Surrogate-model predictions

surrogate r²SCAN+rVV10 gives Fm-3m Rh2P(111) on P3121 IrGe4(0001) a work of separation of 2.68 J/m².